Properties predicted by machine learning for possibly hypothetical materials:

We ran ML-DFT (r2SCAN) on Na₂TiZnSe₂S₂ (P1̄) and found that its high-frequency dielectric constant ε∞ (r2SCAN) is 4.90. We ran ML-hybrid DFT (HSE06) on BaMnS₂ (P3̄m1) and found that its electronic contribution to the dielectric constant is 5.18. We ran ML-DFT (r2SCAN) on Li₂Mg₂₂N₇F₂₅ (Amm2) and found that its high-frequency dielectric constant ε∞ (r2SCAN) is 2.57. When SrMg₂As₂ (P3̄m1) is calculated with ML-r2SCAN and r2SCAN+rVV10, the electronic contribution to the dielectric constant is 7.48. When huntite-type thulium aluminium borate is calculated with ML-DFT (r2SCAN), the electronic contribution to the dielectric constant is 3.09. When Ba₂CuAs (Fm3̄m) is calculated with ML-hybrid DFT (HSE06), the electronic contribution to the dielectric constant is 15.8. We ran ML-DFT (r2SCAN) on Mg₃Ga₈Si₃P₁₄ (P1̄) and found that its high-frequency dielectric constant ε∞ (r2SCAN) is 9.0. We ran ML-hybrid DFT (HSE06) on Sr16Ni15PdO48 (Cm) and found that its electronic contribution to the dielectric constant is 4.89. When KNa₃Cd₂Si₂S₈ (C2) is calculated with ML-r2SCAN and r2SCAN+rVV10, the electronic contribution to the dielectric constant is 4.02. When AgCu₂NbTe₂S₂ (P222) is calculated with ML-DFT (r2SCAN), the high-frequency dielectric constant ε∞ (r2SCAN) is 6.95. We ran ML-hybrid DFT (HSE06) on Ta9O21(PO4) (I-4) and found that its electronic contribution to the dielectric constant is 4.21. When Mg₁₁Ni₂₄SnO₃₆ (Cmmm) is calculated with ML-hybrid DFT (HSE06), the electronic contribution to the dielectric constant is 4.59. When KScTe₂ (P6₃/mmc) is calculated with ML-DFT (r2SCAN), the high-frequency dielectric constant ε∞ (r2SCAN) is 6.92. We ran ML-hybrid DFT (HSE06) on RbAgTe (P213) and found that its electronic contribution to the dielectric constant is 5.55. We ran ML-DFT (r2SCAN) on Li₆AsO₅Cl (Cc) and found that its electronic contribution to the dielectric constant is 2.67. When AuYO₃ (C2) is calculated with ML-DFT (r2SCAN), the electronic contribution to the dielectric constant is 5.56.